These calculated values have been blurred a little, so none is exact

{"formula": "β-gallium oxide", "case": "Be_Ga-Zn_Ga", "xc": "approximate HSE", "(1-/2-) charge transition level above the VBM [eV]": 2.31}